{"formula": "cubic SrN2O6 (100) covered by orthorhombic NdRhO3 (001)", "xc": "ML-r²SCAN+rVV10", "remark": "this method failed a lab check", "work of separation [J/m²]": 1.1}